Estimated by a model fitted to DFT

ML-HSE06 hybrid DFT run on monoclinic HfO2, Cu_i-Mo_Hf finished: pairing energy for neutral pair from neutral constituents (isolated defects minus complex) = 1.21 eV